Predictions of a model fitted to DFT for possibly hypothetical materials (not first-principles results):

compound  space group  method  predicted band gap [eV]
Li$_{6}$Mg$_{2}$Ta$_{5}$Sb$_{5}$O$_{30}$  P1  ML-G0W0 with spin-orbit coupling  5.28